{"compound": "cubic La4ON3", "space_group": "Pm-3m, cubic", "method": "ML-r²SCAN", "predicted electronic band gap [eV]": 0.0}